A machine-learned model estimated all of the following values to approximate the stated functional; they are not calculations or measurements. Some random noise has been added.

The ML-predicted HSE06 hybrid DFT number for the E_bind (neutral defects, energy released on pairing) of As_Si–Pd_Si in zinc-blende Si₀.₅Ge₀.₅ (ordered alloy) is 1.6 eV.
Checked the ML-predicted HSE06 hybrid DFT E<sub>bind</sub> (> 0 is attractive) for neutral defects for the Al<sub>i</sub>–W<sub>i</sub> center in zinc-blende GeSi (F-43m, alloy in an ordered configuration) and got about 0.98 eV.
If ML-predicted HSE06 hybrid DFT is used for interstitial Ni next to interstitial Sc in C (Fd-3m), the resulting binding energy (positive if they attract) (between neutral defects) is 4.45 eV.
The entry for Au(001) in contact with CoSi(110) across an interface containing 7.4 atoms of sulfur per square nanometre (remark: not checked against measurements) records the ML-predicted r2SCAN meta-GGA work of separation (relaxed separated slabs minus the joined interface, per unit area, with the impurity on its preferred side) as 0.28 J/m^2.
Going by ML-predicted r2SCAN meta-GGA, the relaxed film-substrate work of separation for a layer of Sn(100) on a substrate of RuB2(210) with titanium at a dose of 3.4e14 cm^-2 sandwiched between them (remark: not checked against measurements) should be about 2.12 J/m^2.
The binding energy (positive if they attract) (between neutral defects) for the O-Br pair (O_i–Br_Si) in diamond cubic silicon, according to ML-predicted HSE06 hybrid DFT, is 1.7 eV.
If ML-predicted r2SCAN meta-GGA is used for a film of RuAl(110) on B-terminated ZrB2(0001) with titanium at 0.44 monolayer coverage at the interface (remark: not checked against measurements), the resulting relaxed adhesion energy (work per area to split the interface, minimized over which surface keeps the impurity) is 3.96 J/m^2.
The binding energy (positive if they attract) (between neutral defects) for a Ga–Mn defect pair (Ga_Ge–Mn_Ge) in diamond-cubic Ge (Fd-3m), according to ML-predicted HSE06 hybrid DFT, is 0.2 eV.
The ML-predicted HSE06 hybrid DFT pairing energy (positive means attraction) for neutral defects for As on Zn's site next to interstitial Au in InGaZnO4 (P2/m, an ordered alloy) is 1.4 eV.
Note that the ML-predicted r2SCAN meta-GGA work of separation (relaxed separated slabs minus the joined interface, per unit area, with the impurity on its preferred side) for the Cd(0001)/YF3(010) stack with carbon at 9.6 atoms per nm² between the layers (remark: not checked against measurements) is 0.2 J/m^2.
In the ML-predicted HSE06 hybrid DFT description of a Mo interstitial adjacent to a Sc interstitial in alpha-alumina (R-3c), the pairing energy for neutral defects (positive if bound) is 0.67 eV.
Property: total vacancy-dopant binding energy; system: the Te2Al2V cluster in Si (remark: all defects neutral); ML-predicted HSE06 hybrid DFT value: 7.4 eV.
In this work, the interfacial segregation energy (energy at the preferred interface site, taking the semiconductor interior as zero) for the Ta_i defect at the interface between NiSi and Ge(110) (remark: an idealized interface) at the ML-predicted r2SCAN meta-GGA level is about -2.8 eV.
If ML-predicted r2SCAN meta-GGA is used for interstitial tantalum placed at the Pt2Sn3-on-Si(001) interface (remark: an idealized interface), the resulting interface segregation energy (referenced to the dopant inside the semiconductor, negative if the best interface site attracts it) is -2.7 eV.
According to ML-predicted r2SCAN meta-GGA, the minimum segregation energy (interface minus semiconductor interior, at the most favourable site) for substitutional gallium on the Ge site sitting between the HfGe film and the Ge(110) surface (remark: an idealized interface) equals -0.07 eV.
For Zr on Al's site next to interstitial N in theta-Al2O3 (C2/m), the association energy (neutral defects, positive = bound) at the ML-predicted HSE06 hybrid DFT level of theory is about 4.62 eV.
Estimated dopant segregation energy (best interface site relative to the semiconductor interior, negative if the interface is preferred) for an interface between W2B (relaxed from COD 1511333) and Ge(110) containing one nitrogen atom in an interstitial position (remark: an idealized interface) (ML-predicted r2SCAN meta-GGA): -1.9 eV.
Entry for a vacancy–cobalt defect pair (Vac_{Se}–Co_{i}) in zinc blende ZnSe (F-43m): ML-predicted HSE06 hybrid DFT binding energy (positive if they attract) (between neutral defects) = 1.87 eV.
